Surrogate-model predictions

ScAl3N4 (010) [wurtzite (11-20)]/NiWO4 (120) stack / ML-r²SCAN+rVV10 / ideal work of separation 2.21 J/m^2
P-3m1 Nd2O2Se(0001) on P63mc InN(10-10) / ML-r²SCAN+rVV10 / ideal work of separation 1.19 J/m^2
Ta2Se (001)/TiC (100) stack / ML-r²SCAN+rVV10 / ideal work of separation 0.52 J/m^2
SrPd2 (111)/BaMg2Sb2 (0001) stack / ML-r²SCAN+rVV10 (remark: this method failed a lab check: work of separation) / ideal work of separation 1.33 J/m^2
Zr(0001) on B-ended HfB2(0001) (aluminium diboride structure) / ML-r²SCAN+rVV10 (remark: this method has passed no lab check, and failed one on pairs that react) / ideal work of separation 7.8 J/m^2
ScSe (100)/La2O2S (01-11) stack / ML-r²SCAN+rVV10 (remark: this method failed a lab check: work of separation) / ideal work of separation 1.21 J/m^2
Ba (110) in contact with HfSi2 (111) (C49 type) / ML-r²SCAN+rVV10 (remark: this method has passed no lab check, and failed one on pairs that react) / ideal work of separation 1.89 J/m^2
GaAs (110)/LaTaO4 (001) stack / ML-r²SCAN+rVV10 / ideal work of separation 0.73 J/m^2